These notes report only estimates from a machine-learned model of what the named methods would give, not calculations or measurements. Some random noise has been added.

Entry for the Al-on-Ge substitution at an interface site in the Sr5Ge3/Ge(110) stack (remark: an idealized interface): ML-estimated r2SCAN segregation energy per atom (most stable interface position minus a position inside the semiconductor) = about -0.2 eV.
The ML-estimated HSE06 pair binding energy for Si (Fd-3m) containing the Na-on-Si substitution and Sb on a host lattice site as nearest neighbours (remark: all defects neutral) is 2.0 eV.
Note that the ML-estimated HSE06 neutral-pair binding energy (positive when the pair is more stable than its separate neutral parts) for Ta on the Si sublattice with the H-on-Ge substitution as its nearest neighbour in SiGe is 3.2 eV.
We report the ML-estimated HSE06 pair binding energy for a pair of adjacent defects in silicon comprising the vanadium interstitial and the Pd interstitial (remark: all defects neutral) as 1.4 eV.
Q: What is the ML-estimated HSE06 binding energy (separated minus paired, all defects neutral) for substitutional Al adjacent to substitutional Ca on the Ge site in germanium? A: about 0.70 eV.
With exchange and correlation described by ML-estimated r2SCAN+rVV10, the relaxed film-substrate work of separation for the Ba(110)/TiC(110) (rock salt structure) boundary decorated with S impurities at 7.6e14 cm⁻² (remark: this method has passed no lab check, and failed one on pairs that react) is 1.0 J/m².
The ML-estimated r2SCAN result for the minimum segregation energy (interface minus semiconductor interior, at the most favourable site) of one Zn atom in place of a host Ge atom at the interface of Ge(110) with an overlayer of NiSi2 (fluorite type) (remark: an idealized interface) is -0.4 eV.
For the nearest-neighbour configuration of the Li interstitial and an extra Hf atom between lattice sites in InP (F-43m), ML-estimated HSE06 gives the defect-pair binding energy (all species neutral, positive for attraction) as 0.4 eV.
